Learned estimates of DFT results for real and hypothetical materials.

| formula | space group | system | functional | remark | result |
|---|---|---|---|---|---|
| In0.625Al0.375As/In0.1875Al0.8125As0.25Sb0.75 on InP(001) | - | - | ML-HSE06 + spin-orbit coupling | this method failed a lab check | conduction band step from In0.625Al0.375As to In0.1875Al0.8125As0.25Sb0.75 0.57 eV |
| NiAs on Cd2SeTe(110) | - | - | ML-DFT-r2SCAN | - | interfacial energy γ 0.85 J/m2 |
| NdSmO3 (neodymium samarium oxide) | Cmcm, no. 63 | Ce replacing Sm (CeSm) | ML-r²SCAN with HSE06 band edges | further charges may be stable; 4f levels left out | acceptor ionization energy (0/−1) 4.63 eV |
| Pd3Al7 | Im-3m | - | ML-DFT-r2SCAN | - | formation enthalpy -0.56 eV per atom |
| Y6SbSe5 | C2/m, no. 12 | - | ML-r²SCAN+rVV10 | - | shear modulus μ 40.7 GPa |
| Cd3In2P4Pd3S18 | Imm2, no. 44 | neutral S-site vacancy (VS), S-rich | ML-DFT-r2SCAN | - | formation energy E_f 1.15 eV |
| LaNdHf3Cl2O8 | Pbcn | - | ML-r²SCAN+rVV10 | - | effective mass of electrons 1.98 m₀ |
| Cs2Sn2S3 (cesium tin sulfide) | C2/c, no. 15 | neutral S-site vacancy (VS), S-rich | ML-r²SCAN+rVV10 | - | formation energy E_f 2.44 eV |
| YSc0.5Al0.5O3/KSb0.5Nb0.5O3 heterojunction, pseudomorphic on K0.5Ag0.5NbO3(001) | - | - | an ML model of a dielectric-dependent hybrid + spin-orbit coupling | this method failed a lab check | conduction band step from YAl0.5Sc0.5O3 to KNb0.5Sb0.5O3 -2.24 eV |
| CuZn(110) on GaN(11−20) (wurtzite structure) | - | - | ML-r²SCAN+rVV10 with HSE06 band edges | - | φ_Bn 1.37 eV |
| Ru(11-20)/single-layer HfS2 | - | - | ML-r²SCAN+rVV10 with HSE06 band edges | this method failed a lab check | φ_Bn 0.63 eV |
| Na4Tl3InO8 | R-3m | Tl vacancy | ML-r²SCAN with HSE06 band edges | further charges may be stable | ε(+1/0) − E_v 1.15 eV |
| Na2MnCu2Si2Se7 | I-42d, no. 122 | - | ML-r²SCAN+rVV10 | - | predicted bandgap energy 1.75 eV |
| Cs2RbCa2F7 (cesium rubidium calcium fluoride) | I4/mmm, no. 139 | - | ML-DFT-r2SCAN | - | hole effective mass m_h* 9.6 m₀ |
| HfNi3C2 (hafnium nickel carbide) | P6/mmm, no. 191 | (11-21) surface plane | an ML model of the study of adsorption in HSE06+D4 (starting from r²SCAN's structures) | - | CO adsorption energy (HSE06+D4) -2.09 eV |
| monolayer MoSSe (S side down) on HfN(100) | - | - | ML-r²SCAN+rVV10 with HSE06 band edges | this method failed a lab check | φ_Bn 0.36 eV |
| Cs2AgGdCl6 | Fm-3m | - | ML-DFT-HSE06 | - | predicted bandgap energy 5.26 eV |
| amorphous manganese-zirconium-boron (69 at.% Mn, 20 at.% Zr and 11 at.% B) | - | - | ML-DFT-r2SCAN | a learned potential made the glass | volumetric mass density 6.15 g/cm3 |
| Ca7Cu(BO3)6 | R-3, no. 148 | - | ML-DFT-r2SCAN | - | shear modulus μ 40.9 GPa |
| Fm-3m YH2(111) on R-3m KSmS2(10-14) | - | - | ML-r²SCAN+rVV10 | this method failed a lab check | W_sep 0.65 J/m2 |
| MnHCO3(20-1) | P21/c, no. 14 | - | ML-RPBE | - | RPBE-calculated adsorption energy E_ads for HCOO -0.61 eV |
| MnNi2Bi2RuAu2 | I4/mmm | - | ML-DFT-r2SCAN | - | room-temperature resistivity 31.9 uOhm cm |
| TlNb7O19 (thallium niobium oxide) | P-6c2, no. 188 | - | ML-DFT-HSE06 | - | electronic contribution to the dielectric constant 5.41 |
| amorphous Ge50In20Ti30 | - | - | ML-r²SCAN+rVV10 | a learned potential made the glass | volumetric mass density 6.12 g/cm3 |
| BiMgO3 (bismuth magnesium oxide) | P21/m, no. 11 | neutral O-site vacancy (VO), O-rich | ML-r²SCAN+U | - | formation energy E_f 1.05 eV |
| TaSn2/O-terminated diamond(001) stack | - | - | ML-r²SCAN with HSE06 band edges | this method failed a lab check | φ_Bn 3.24 eV |
| Mg8P16C7MoSe32 | C2, no. 5 | - | ML-r²SCAN+rVV10 | - | compression modulus 31.2 GPa |
| Hf-Zr-Fe-Pt compound Hf2ZrFe3Pt6 | Imma, no. 74 | (100) surface plane | ML-DFT-r2SCAN | - | workfunction 4.49 eV |
| CdAlSiAs3(12-1) | P21, no. 4 | - | ML-DFT-r2SCAN | - | ionisation energy 5.43 eV |
| non-crystalline W24.4La1O74.6 | - | - | ML-r²SCAN+rVV10 | a learned potential made the glass | volumetric mass density 5.40 g/cm3 |
| zinc tin phosphide | I-42d, no. 122 | interstitial Sn (Sn_i), in the growth that favours it most | ML-r²SCAN+rVV10 with HSE06 band edges | further charges may be stable | defect formation energy at mid-gap 3.97 eV |
| MgBr2(0001)/cubic GeTe(110) junction | - | - | ML-r²SCAN+rVV10 with HSE06 band edges | - | valence band step from GeTe to MgBr2 -3.48 eV |